Surrogate-model predictions for materials that may not exist (not calculations):

ML-r2SCAN run on Bi2CaU (R-3m) finished: enthalpy of formation = -0.71 eV atom⁻¹
ML-r2SCAN run on PtSn/beryllium telluride (110) interface finished: interfacial energy σ = 0.98 J m-2
ML-r2SCAN run on La2SiO4Po (Pbcm), at 300 K finished: isotope-pure lattice thermal conductivity (LTC) = 2.45 W/m-K
ML-r2SCAN run on CaCu4O3 (Pc), neutral O vacancy, O-rich finished: E_form = 3.10 eV
ML-r2SCAN run on Nb3Ru13 (Amm2) finished: predicted band-gap energy = 0.00 eV
ML-HSE06 + SOC run on Si/In0.125Al0.1875Ga0.6875As on Si0.5Ge0.5(001) (remark: this method failed a lab check) finished: conduction-band offset (In0.125Al0.1875Ga0.6875As minus Si) = 0.59 eV
an ML model of the study of adsorption in HSE06+D4 (starting from r2SCAN's structures) run on MnPb15S48 (P1), (110)-oriented surface finished: adsorption energy of oxygen from HSE06 with the D4 dispersion correction = 1.62 eV
ML-PBEsol run on Ga2LiMo (P4/mmm), (211)-oriented surface finished: work function φ = 3.90 eV